ML estimates for real and hypothetical materials (not simulated directly)

With ML-r²SCAN+rVV10 with HSE06 band edges, we obtain for a hydrogen monovacancy (VH) in C6H4CsNO3 (P21/c) (remark: further charges may be stable) a transition level ε(+1/0) measured from the VBM of 1.20 eV.
With ML-DD-RSH-CAM, we obtain for fluorine on the sulfur site (FS) in SiS2 (silicon disulfide) (P21/c) (remark: further charges may be stable) a transition level ε(+1/0) measured from the VBM of 2.51 eV.
Calculations on fluorine on the sulfur site (FS) in TaKS3 (Pnma) with ML-HSE06 (remark: further charges may be stable) yield a transition level ε(+1/0) measured from the VBM of 1.52 eV.
With ML-r²SCAN with HSE06 band edges, we obtain for an interstitial hydrogen atom (H_i) in Li2Ti6O13 (lithium hexatitanate) (C2/m) (remark: further charges may be stable) a transition level ε(+1/0) measured from the VBM of 3.92 eV.
With ML-HSE06, we obtain for bismuth on the sulfur site (BiS) in orthorhombic AIS (remark: further charges may be stable) a transition level ε(+1/0) measured from the VBM of 0.59 eV.
Calculations on nitrogen on the oxygen site (NO) in ScTaO4 (scandium tantalate) (P2/c) with ML-HSE06 (remark: further charges may be stable) yield a transition level ε(+1/0) measured from the VBM of 1.87 eV.
Calculations on zirconium on the barium site (ZrBa) in Au2BaO4 (I41/a) with ML-HSE06 (remark: further charges may be stable) yield a transition level ε(+1/0) measured from the VBM of 2.11 eV.
With ML-HSE06, we obtain for interstitial B in NaSeB5O9 (P21/c) (remark: further charges may be stable) a transition level ε(+1/0) measured from the VBM of 2.89 eV.
Calculations on iodine on the tellurium site (ITe) in TeSe2 (R-3m) with ML-r²SCAN+rVV10 with HSE06 band edges (remark: further charges may be stable) yield a transition level ε(+1/0) measured from the VBM of 0.40 eV.
With ML-HSE06, we obtain for a nitrogen interstitial (N_i) in HfLa2N2S2 (I41/acd) (remark: further charges may be stable) a transition level ε(+1/0) measured from the VBM of 0.78 eV.
With ML-HSE06, we obtain for a selenium interstitial (Se_i) in Sc2SeS2 (C2/m) (remark: further charges may be stable) a transition level ε(+1/0) measured from the VBM of 0.32 eV.
Calculations on aluminum on the magnesium site (AlMg) in MgTi2O5 (magnesium dititanate) (Cmcm) with ML-HSE06 (remark: further charges may be stable) yield a transition level ε(+1/0) measured from the VBM of 4.14 eV.